Properties predicted by machine learning

Q: What does ML-r2SCAN+rVV10 give for hexagonal NdGa2(10-11) covered by cubic Ca(111)?
A: The closest atomic contact across the interface is 2.9 Å.